These notes report only estimates from a machine-learned model of what the named methods would give, not calculations or measurements. Some random noise has been added.

In this work, the interfacial segregation energy (energy at the preferred interface site, taking the semiconductor interior as zero) for a single tin atom replacing Ge at the interface between Pt3Si and Ge(111) (remark: an idealized interface) at the ML-DFT-r2SCAN level is -0.75 eV.
Result for a pair made of a Sc interstitial and a Ba dopant on an Al site in alpha-aluminum oxide (R-3c), ML-DFT-HSE06 level, binding energy (positive if they attract) (between neutral defects): 7.91 eV.
Result for a pair made of substitutional phosphorus on the tellurium site and tantalum in an interstitial position in zinc-blende cadmium telluride, ML-DFT-HSE06 level, pair binding energy for neutral pair from neutral constituents (positive means attraction): 2.02 eV.
For a system consisting of gallium on a host lattice site at the interface of Ni3Ge on Si(001) (remark: an idealized interface), the ML-DFT-r2SCAN bulk-to-interface segregation energy is -1.0 eV.
What does ML-DFT-HSE06 give for the E_bind for neutral pair from neutral constituents (energy released on pairing) of a nearest-neighbor Ta_i–Co_i pair in gallium arsenide? 1.8 eV.
Next is Ga on Ge's site next to Re on Ge's site in diamond-cubic Ge (Fd-3m), where ML-DFT-HSE06 puts the binding energy (energy released on pairing) for neutral pair from neutral constituents at about 0.3 eV.
